Machine-learning estimates, not calculations

| crystal | system | functional | remark | energy of the +5/+3 transition above the valence band top [eV] |
|---|---|---|---|---|
| monoclinic HfO2 | substitutional lithium on the hafnium sublattice paired with sulfur on the oxygen site | estimated HSE06 | shallow levels aren't counted | 1.23 |